Estimates, from a fitted model

Columns: ML-estimated band gap [electron volts]; ML-estimated average volume per atom [Å³ per atom]
Bi0.8Sb1.2Te3 = 0.15 32.5
Si0.2C0.8 = 3.55 8.12
Lu0.5Tm0.5VS4 = 1.46 21.6
K2HfH6O6 = 5.76 10.83
Er0.9Fe0.1CrO3 = 2.63 10.85
As0.8Si3N3.2 = 3.90 12.17
Cs2Er2SI12 = 1.96 44.1
Rb2HfCu2S4 = 2.59 23.7
Ga2SiTe3 = 1.10 29.3
ErCrS3 (Pnma) = 1.12 18.35
CsTlHgTe3 = 0.98 38.1
SrCa6Al2Se8S2 = 3.17 24.9
BaNaPS3 = 3.40 25.4
Rb2CdSn3S8 = 2.44 27.9
TaIn0.91Ni0.09O4 = 4.55 11.87
La2CrFeO6 = 1.77 11.95